{"formula": "tetragonal BiPt8Ba3", "sg": "No. 137", "xc": "ML-r2SCAN meta-GGA", "ρ0λ along the best axis [×10⁻¹⁶ Ω m²]": 21}
{"formula": "monoclinic Ga5Ni2Sr5", "sg": "No. 12", "xc": "ML-r2SCAN meta-GGA", "ρ0λ along the best axis [×10⁻¹⁶ Ω m²]": 15}
{"formula": "monoclinic Mg2In3Ca", "sg": "No. 15", "xc": "ML-r2SCAN+rVV10", "ρ0λ along the best axis [×10⁻¹⁶ Ω m²]": 14}
{"formula": "orthorhombic Pr3LaTe4", "sg": "No. 65", "xc": "ML-r2SCAN+rVV10", "ρ0λ along the best axis [×10⁻¹⁶ Ω m²]": 14}
{"formula": "monoclinic CuScTe4", "sg": "No. 12", "xc": "ML-r2SCAN+rVV10", "ρ0λ along the best axis [×10⁻¹⁶ Ω m²]": 19}
{"formula": "tetragonal Sn4Nb2Zr", "sg": "No. 139", "xc": "ML-r2SCAN meta-GGA", "ρ0λ along the best axis [×10⁻¹⁶ Ω m²]": 24}
{"formula": "Sr8MgZnAu5", "sg": "Immm", "xc": "ML-r2SCAN meta-GGA", "ρ0λ along the best axis [×10⁻¹⁶ Ω m²]": 18}
{"formula": "tetragonal AlBa2O4", "sg": "No. 139", "xc": "ML-r2SCAN meta-GGA", "ρ0λ along the best axis [×10⁻¹⁶ Ω m²]": 28}
{"formula": "BaSrNi2", "sg": "Pmc21", "xc": "ML-r2SCAN meta-GGA", "ρ0λ along the best axis [×10⁻¹⁶ Ω m²]": 35}
{"formula": "orthorhombic TaSi3B4", "sg": "No. 25", "xc": "ML-r2SCAN meta-GGA", "ρ0λ along the best axis [×10⁻¹⁶ Ω m²]": 10}
{"formula": "tetragonal NbRh3Ba8O16", "sg": "No. 121", "xc": "ML-r2SCAN meta-GGA", "ρ0λ along the best axis [×10⁻¹⁶ Ω m²]": 35}
{"formula": "monoclinic Nb2MnY6Te3", "sg": "No. 12", "xc": "ML-r2SCAN+rVV10", "ρ0λ along the best axis [×10⁻¹⁶ Ω m²]": 26}
{"formula": "hexagonal RuPdAg2NiCo", "sg": "No. 187", "xc": "ML-r2SCAN meta-GGA", "ρ0λ along the best axis [×10⁻¹⁶ Ω m²]": 8}
{"formula": "triclinic Mn4La4TeSe", "sg": "No. 2", "xc": "ML-r2SCAN+rVV10", "ρ0λ along the best axis [×10⁻¹⁶ Ω m²]": 40}
{"formula": "hexagonal Al3CuSc3Ge2", "sg": "No. 189", "xc": "ML-r2SCAN meta-GGA", "ρ0λ along the best axis [×10⁻¹⁶ Ω m²]": 16}
{"formula": "tetragonal Gd3O4Te", "sg": "No. 123", "xc": "ML-r2SCAN meta-GGA", "ρ0λ along the best axis [×10⁻¹⁶ Ω m²]": 20}